Machine-learning estimates, not calculations

zinc-blende InP [F-43m], As on In's site next to interstitial Li; ML-HSE06 hybrid DFT (remark: shallow levels aren't counted); (+1/+2) charge transition level above the VBM: 0.31 eV
Ga1 In1 O4 Zn1 [P2/m], Mg substituting for In complexed with Si substituting for In, alloy in an ordered configuration; ML-predicted HSE06 hybrid DFT (remark: shallow levels aren't counted); (+1/+2) charge transition level above the VBM: 0.03 eV
wurtzite AlN, Sn substituting for Al complexed with Sr substituting for Al; ML-HSE06 hybrid DFT (remark: shallow levels aren't counted); (−2/0) charge transition level above the VBM: 4.86 eV
wurtzite GaN [P63mc], La substituting for Ga complexed with Li substituting for Ga; ML-estimated HSE06 hybrid DFT (remark: shallow levels aren't counted); (−1/0) charge transition level above the VBM: 0.9 eV